Neural-network predictions for possibly hypothetical materials (not simulated directly).

We ran ML-r2SCAN+rVV10 shifted to the HSE06 gap on C7H6CdP4S2 in P21/c and found that its birefringence at long wavelengths is 0.235.
We ran ML-r2SCAN+rVV10 shifted to the HSE06 gap on Cl4EuRa in Pmma and found that its birefringence at long wavelengths is 0.0175.
When As3GeRb5 in Pnma is calculated with ML-r2SCAN+rVV10 shifted to the HSE06 gap, the birefringence at long wavelengths is 0.46.
When TlPbZrTaO6 in P1 is calculated with ML-r2SCAN shifted to the HSE06 gap, the birefringence at long wavelengths is 0.036.
When Gd2MoO6 in P212121 is calculated with ML-r2SCAN shifted to the HSE06 gap, the birefringence at long wavelengths is 0.035.
We ran ML-r2SCAN shifted to the HSE06 gap on HIn2N2Np4O7P3 in Pnnm and found that its birefringence at long wavelengths is 0.132.
We ran ML-r2SCAN shifted to the HSE06 gap on HfMnSb2SeO7 in Cc and found that its birefringence at long wavelengths is 0.103.
When stannous fluoride (SnF2) in P4_12_12 is calculated with ML-r2SCAN+rVV10 shifted to the HSE06 gap, the birefringence at long wavelengths is 0.0242.
We ran ML-r2SCAN shifted to the HSE06 gap on O4SnSr3 in Pmn2_1 and found that its birefringence at long wavelengths is 0.081.
When Be2GeO7Y2 in P-42_1m is calculated with ML-r2SCAN shifted to the HSE06 gap, the birefringence at long wavelengths is 0.029.
When C20H16I6F4O4 in P-1 is calculated with ML-r2SCAN+rVV10 shifted to the HSE06 gap, the birefringence at long wavelengths is 0.59.
When Cl5LaSn in C2/c is calculated with ML-r2SCAN shifted to the HSE06 gap, the birefringence at long wavelengths is 0.087.